Estimated by a model fitted to DFT

[surrogate r2SCAN+rVV10] fcc Pd(111) on top of orthorhombic Pt₂Ge₃(100): work of separation = 3.57 J m-2